Estimates, from a fitted model

# ML-estimated Debye temperature [kelvin]; ML-estimated atomic volume [Å³ per atom]
B2Co2Ta, 516 9.7
Sr3Pt4Cd13, 201 22
ZrAlFe2 (space group Fm-3m), 479 14.2
LaNiPb2, 191 25
K3Ga8Mo2, 244 23
TaAlV, 375 15.6
Cu0.8Mn0.2 (space group P63/mmc), 327 12.5
La8Nb7Se22 (space group Ccc2), 237 24
YbAl3Ag2O7, 433 12.0
Sm2Cu2Pb, 228 22
YTlCu4, 284 15.8
LiSbRh2, 326 14.2
Fe0.38Au0.62, 217 15.3
Nb0.1Mo0.9Pt2, 344 15.0
Er3.76Mg1.24Pt, 194 25
Sb0.2Nd0.8S, 265 25
FeAgF4, 283 13.3
Ti3Ge, 375 16.3
FeS1.27O0.06, 300 16.8
TbBCu4, 334 13.4
Cu1.74Ag0.26ZnSnSe4, 241 23
CePt3Sb, 202 20
Sr2CuTe0.51W0.49O6, 394 12.5
BrFe4As2, 252 16.0